Estimates from a network trained on simulations.

With ML-DFT (r2SCAN), we obtain for SbNiTe (space group P2₁3) (remark: without LO-TO splitting) a highest optical phonon frequency at Γ of 199 cm-1.
With ML-DFT (r2SCAN), we obtain for CaIn₄HgP₄S₁₃ (space group R3m) an electron band mass of 0.8 m0.
Calculations on Rb₃(B₁₂H₁₂)Cl (space group R3̄m) with ML-hybrid DFT (HSE06) yield a predicted bandgap energy of 6.4 eV.
Calculations on NdGdHf₂O₇ (space group Imma) with ML-DFT (r2SCAN) (remark: without LO-TO splitting) yield a highest optical phonon frequency at Γ of 797 cm-1.
Calculations on TiGeNb₂N (space group P2₁/m) with ML-DFT (r2SCAN) yield a Drude plasma frequency of 3.4 eV.
With ML-hybrid DFT (HSE06), we obtain for ZrTi2O6 (space group P1) an ion-clamped dielectric constant of 5.2.
With ML-HSE06 with spin–orbit coupling, we obtain for the junction between In₀.₁₂₅Ga₀.₈₇₅As₀.₃₇₅P₀.₆₂₅ and Al₀.₁₂₅Ga₀.₈₇₅As₀.₄₃₇₅Sb₀.₅₆₂₅ on GaP(110) (remark: this method failed a lab check) a valence band offset E_v(In₀.₁₂₅Ga₀.₈₇₅As₀.₃₇₅P₀.₆₂₅) − E_v(Al₀.₁₂₅Ga₀.₈₇₅As₀.₄₃₇₅Sb₀.₅₆₂₅) of -1.0 eV.
Calculations on Zr₅Sn₃(0001) surface (space group P6₃/mcm) with ML-r2SCAN+rVV10 yield an E_vac − E_F of 3.4 eV.
With ML-HSE06 with spin–orbit coupling, we obtain for AlAs0.875Sb0.125/In0.8125Al0.1875As on Hg0.5Zn0.5Te(110) (remark: this method failed a lab check) a conduction band offset E_c(In₀.₈₁₂₅Al₀.₁₈₇₅As) − E_c(AlAs₀.₈₇₅Sb₀.₁₂₅) of -0.6 eV.
With ML-DFT (r2SCAN), we obtain for Y₂₁Sb₁₄Rh₂Se₈(001) surface (space group I4/mmm) an E_vac − E_F of 3.8 eV.
Calculations on the junction between PbZrₓTi₁₋ₓO₃ (x = 0.25) and NaₓAg₁₋ₓTaO₃ (x = 0.5) on SrTiO₃(001) with an ML model of a dielectric-dependent hybrid with spin–orbit coupling (remark: this method failed a lab check) yield a conduction band offset E_c(Na₀.₅Ag₀.₅TaO₃) − E_c(PbZr₀.₂₅Ti₀.₇₅O₃) of 0.4 eV.
Calculations on Ca₃Sc₂O₆ (space group I4/mmm) (calculated at 300 K) with ML-DFT (r2SCAN) yield a monoisotopic lattice thermal conductivity of 3.1 W/m·K.
With ML-DFT (r2SCAN), we obtain for the (010) surface of RbAgTiF6 (space group P-1) (from the bulk band edges) an E_vac − E_VBM of 6.1 eV.
With ML-DFT (r2SCAN), we obtain for RbGaF4 (space group Pnma) an electron band mass of 0.6 m0.
With ML-r2SCAN+rVV10, we obtain for amorphous Ni72Ti28 oxide (remark: a learned potential made the glass) a Young's modulus of 114 GPa.
Calculations on Cr dissolved in Pt at 600 K with ML-DFT (r2SCAN) yield a free energy change per solute atom on segregation from the bulk to grain boundaries of 0.1 eV.
Calculations on MgFeV(N2O7)2 (space group P1) with ML-r2SCAN+U (remark: without LO-TO splitting) yield a highest optical phonon frequency at Γ of 1507 cm-1.
Calculations on WRu(100) surface (space group Pmma) with ML-DFT (r2SCAN) yield an E_vac − E_F of 4.7 eV.
Calculations on the GaN–a-MgTiO₃ interface with ML-r2SCAN with hybrid band edges (remark: a learned potential made the glass; this method failed a lab check) yield a conduction band offset E_c(MgTiO₃) − E_c(GaN) of 1.0 eV.
Calculations on HfS₂ monolayer on a RhTe₂ electrode with ML-r2SCAN+rVV10 with HSE06 band edges (remark: this method failed a lab check) yield a barrier height Φ_Bn of 0.3 eV.
Calculations on Al(001) bonded to NbC(110) with ML-r2SCAN+rVV10 (remark: this method failed a lab check) yield an ideal work of separation of 3.5 J m-2.
With ML-HSE06 with spin–orbit coupling, we obtain for the junction between AlₓGa₁₋ₓAs (x = 0.0625) and In₀.₁₂₅Al₀.₀₆₂₅Ga₀.₈₁₂₅As₀.₇₅P₀.₂₅ on GaAs(001) (remark: this method failed a lab check) a valence band offset E_v(Al₀.₀₆₂₅Ga₀.₉₃₇₅As) − E_v(In₀.₁₂₅Al₀.₀₆₂₅Ga₀.₈₁₂₅As₀.₇₅P₀.₂₅) of 0.1 eV.
With ML-r2SCAN+rVV10, we obtain for neutral v(Sr) in Y₂SrSe₄ (space group Fd3̄m) (μ_Sr at the Sr-rich limit) a formation energy E_f of 7.1 eV.
Calculations on the (11-22) surface of Y3Mg2Ir3 (space group P63/mcm) with ML-DFT (r2SCAN) yield an E_vac − E_F of 3.4 eV.
Calculations on GaBS3 (space group P-1) with ML-hybrid DFT (HSE06) yield an ion-clamped dielectric constant of 4.8.
Calculations on Al₀.₆₅La₀.₂₁B₀.₁₄OxNy glass (N/(N+O) = 0.52) with ML-r2SCAN+rVV10 (remark: a learned potential made the glass) yield a density of 4.0 g cm⁻³.
Calculations on 2L-HfTiTe₄ with ML-r2SCAN+rVV10 (remark: this method failed a lab check) yield a W_sep of 0.34 J m-2.
With ML-r2SCAN+rVV10, we obtain for Rh(111) bonded to WSi₂(110) (remark: this method failed a lab check) an ideal work of separation of 5.2 J m-2.
With ML-hybrid DFT (HSE06), we obtain for K₂Mo₂O₇ (space group C2/m) a predicted bandgap energy of 5.3 eV.
With ML-DFT (r2SCAN), we obtain for Fe₂Co₂Y(0001) surface (space group R3̄m) an E_vac − E_F of 2.8 eV.
With ML-DFT (r2SCAN), we obtain for CaTi₄Ir₅ (space group P4/mmm) a Drude plasma frequency of 3.8 eV.
With ML-hybrid DFT (HSE06), we obtain for Hg₂OSeF₂(0001) surface (space group R3̄m) (from the bulk band edges) an E_vac − E_VBM of 7.4 eV.